Approximate values: calculated results with some random noise added.

For N on O's site next to Sb on Sn's site in rutile SnO2 (P42/mnm) (remark: N_O–Sb_Sn(+6) may not be converged; the host may rearrange around N_O–Sb_Sn(+6)), we find the approximate hybrid DFT (HSE06) metastable E_CBM - E(+6/+5) to be 2.49 eV.
At the approximate hybrid DFT (HSE06) level, the binding energy (neutral defects, positive = bound) for Al replacing Zn complexed with an O interstitial (Al_Zn–O_i) in InGaZnO4 (IGZO) (No. 10, atomically ordered alloy) is about 0.89 eV.
The approximate DFT (r2SCAN) prediction for the ΔEm for 3D migration of C_i diffusion in zincblende gallium antimonide (charge state 0) is 0.63 eV.
According to approximate r2SCAN with HSE06 band edges, the φBn for a film of NbO on BeTe(001) (remark: this method failed its lab check) equals 2.09 eV.
In approximate hybrid DFT (HSE06), the change in the band offsets of In0.5Ga0.5As relative to InP associated with Sb in place of As or P at the interface of In0.5Ga0.5As on InP(001) (1.43×10¹⁴ per cm²) is about 0.03 eV.
System: Y replacing Hf complexed with Y replacing Hf (Y_Hf–Y_Hf) in monoclinic hafnium oxide (No. 14); functional: approximate hybrid DFT (HSE06); binding energy (neutral defects, positive = bound): 0.86 eV.
Within the approximate DFT (r2SCAN) approximation, the energy of the highest saddle point for an impurity jump for V_Ga-mediated Hf_Ga diffusion in wurtzite gallium nitride (charge state -2) takes the value 1.7 eV.
The table lists the approximate DFT (r2SCAN) ΔEm for 3D migration for Sn migration by the interstitial mechanism in BAs (F-43m, zinc-blende, charge 0) as 2.3 eV.
